Surrogate-model predictions

4H-silicon carbide, (Va_C–Si_C) defect complex by surrogate hybrid DFT (HSE06) (remark: shallow levels aren't counted) => Ec − ε(-1/-2) 0.4 eV